formula, symmetry, system, theory, remark, result
Pt2Y3Ca, Pmc2_1, -, ML-r2SCAN, -, ω_p 2.12 eV
Be3GePN5, Pna21, C on P's site, ML-r²SCAN with HSE06 band edges, further charges may be stable, acceptor ionization energy (0/−) 1.31 eV
Si9H8ClCuN3O3, Cc, -, ML-r²SCAN+rVV10, -, formation energy from the elements -0.80 eV/atom
Al (111)/single-layer WSSe (S side down), -, -, ML-r²SCAN+rVV10, -, rigid work of separation 0.39 J/m²
PdCu4O5, P4_2/m, -, "ML-r²SCAN, quasi-harmonic to first order", -, average linear CTE at 300 K (r2SCAN) 5.4 ppm/°C
Sr2Ca(BO3)2, C2/m, -, ML-HSE06, -, estimated band-gap energy 5.90 eV
V2Se5(023) surface, Cmcm, -, an ML model of the study of adsorption in HSE06+D4 (starting from r²SCAN's structures), -, CO adsorption energy (HSE06+D4) -0.37 eV
AlScTh2Ba4O12, P-1, -, ML-r2SCAN, -, m_h* 2.32 m₀